Estimates for ideal, clean interfaces

Q: What does surrogate r2SCAN+rVV10 give for the orthorhombic MgB7(010)/cubic InP(110) interface?
A: The work of separation per unit area is 2.66 J m-2.

Q: What does surrogate r2SCAN+rVV10 give for the tetragonal WB(001)/cubic Nb3Ge(100) interface?
A: The work of separation per unit area is 4.48 J m-2.

Task: estimate the surrogate r2SCAN+rVV10 result for the CrSi2-type NbGe2(10-11)/CsCl-type YbPd(111) interface.
Answer: work of separation per unit area 2.82 J m-2

Q: What does surrogate r2SCAN+rVV10 give for Al(001) on HfO2(101) (tetragonal zirconia structure) (remark: this method failed a lab check: a work of adhesion's change between two substrates)?
A: The interface separation energy is 0.84 J m-2.

Q: What does surrogate r2SCAN+rVV10 give for P6222 NbGe2(10-10) on Pnma LaLuO3(100) (remark: this method failed a lab check: work of separation)?
A: The work of separation per unit area is 1.6 J m-2.

Task: estimate the surrogate r2SCAN+rVV10 result for the orthorhombic CdP2(100)/monoclinic BiO2(100) interface.
Answer: work of separation per unit area 1.81 J m-2

Q: What does surrogate r2SCAN+rVV10 give for the SiO2(001) [P41212]/cubic RbI(110) interface?
A: The work of separation per unit area is 0.96 J m-2.

Task: estimate the surrogate r2SCAN+rVV10 result for the trigonal Hf2N2S(0001)/tetragonal Ba2ZnN2(101) interface.
Answer: work of separation per unit area 0.64 J m-2

Q: What does surrogate r2SCAN+rVV10 give for the pyrochlore Bi2Ir2O7(100)/orthorhombic Gd3NbO7(010) interface (remark: this method failed a lab check: work of separation)?
A: The work of separation per unit area is 1.58 J m-2.

Task: estimate the surrogate r2SCAN+rVV10 result for the α-Ti3SiC2(0001)/t-ZrO2(001) interface (remark: this method failed a lab check: work of separation).
Answer: work of separation per unit area 3.31 J m-2

Task: estimate the surrogate r2SCAN+rVV10 result for the face-centered cubic Au(100)/spinel ZnCr2O4(100) interface (remark: this method failed a lab check: work of separation).
Answer: work of separation per unit area 1.34 J m-2

Task: estimate the surrogate r2SCAN+rVV10 result for the orthorhombic PdS2(001)/B3 BeTe(110) interface.
Answer: work of separation per unit area 0.24 J m-2

Task: estimate the surrogate r2SCAN+rVV10 result for the cubic Laves phase MgCu2(111)/tetragonal ZrSiSe(001) interface.
Answer: work of separation per unit area 1.1 J m-2

Task: estimate the surrogate r2SCAN+rVV10 result for P-3m1 CaCd2P2(0001) on P42/nmc ZrO2(101).
Answer: work of separation per unit area 0.69 J m-2

Q: What does surrogate r2SCAN+rVV10 give for the orthorhombic Cu3Ge(001)/hexagonal TaB2(10-11) interface?
A: The work of separation per unit area is 2.59 J m-2.

Q: What does surrogate r2SCAN+rVV10 give for the hexagonal Nb3Se4(10-10)/body-centered cubic Nb(100) interface?
A: The work of separation per unit area is 2.26 J m-2.